Machine-learning estimates:

Calculations on palladium tungsten phosphide (PdWP) (Pnma) with ML-r²SCAN yield a bulk modulus B of 227 GPa.

With ML-r²SCAN, we obtain for the Sc-Hf-Ga compound Sc3HfGa12 (P4/mmm) a bulk modulus B of 88 GPa.

With ML-r2SCAN+U, we obtain for scandium indium oxide (Sc2InO5) (C2) a bulk modulus B of 162 GPa.

With ML-r²SCAN, we obtain for rhodium tungsten germanide (RhW2Ge) (P4/mmm) a bulk modulus B of 272 GPa.